Estimates, from a fitted model

ML-estimated bulk modulus [GPa]
barium orthogermanate = 74
Er2FeN4Ge2 = 142
SnSb2O0.8Te3.2 [R-3m] = 37.5
Cs2Zn3(B4O7)4 = 77
Zn0.9Fe0.1Se = 62
Sc11Ru4 = 85
Cr0.3Fe0.7 [Im-3m] = 164
praseodymium orthotantalate = 156
CaCr2N = 117
SrZn1.92Co0.08As2O8 = 66
NaLu(SiO3)2 = 101
Al3Co4Au11 = 162
aluminum monoselenide = 30.1
Sb2C17H11 [C2/m] = 9.2
Ag2As = 83
InRe2 = 221
Rb2BeBr2N2O12 = 21.2
AgLuIn = 83
Mn2SiC [P63/mmc] = 175
V2MnC = 204
Ag0.92Na0.08I = 24.5
RbSbF4 = 16.7
K1.13Na0.87MgC2O6 = 56
Ba3Ce2Se3S3 = 48.0